Crystal	Space group	Case	Method	Remark	Result
rhombohedral Zn8Cs8Cl3F21	R3m, #160	cesium vacancy	ML-HSE06 hybrid DFT	further charges may be stable	charge-state transition level (0/-1) referenced to the VBM 0.68 eV
P41212 TeO2(101) on Fm-3m PbS(100)	-	-	ML-r2SCAN+rVV10 with HSE06 band edges	-	valence band lineup (film measured from the substrate) -2.65 eV
Ba2Sr3Sb4	P21/c	-	ML-r2SCAN+rVV10	-	mh* 0.83 mₑ
ZrO2 covered by Mn3W	-	-	ML-r2SCAN meta-GGA	a learned potential made the glass; this method failed a lab check	EWF 4.16 eV
triclinic MnNi2SbO6	P1, #1	-	ML-HSE06 hybrid DFT	-	optical dielectric constant 4.87
TiAs2Te4 bilayer	-	-	ML-r2SCAN+rVV10	this method failed a lab check	separation work 0.333 J/m2
monoclinic B2Ge2O7	C2/m, #12	oxygen vacancy	ML-r2SCAN with HSE06 band edges	further charges may be stable	charge-state transition level (0/-1) referenced to the VBM 4.59 eV
antimonene monolayer supported on Pt(110)	-	-	ML-r2SCAN+rVV10 with HSE06 band edges	this method failed a lab check	Ec − EF at the interface 0.96 eV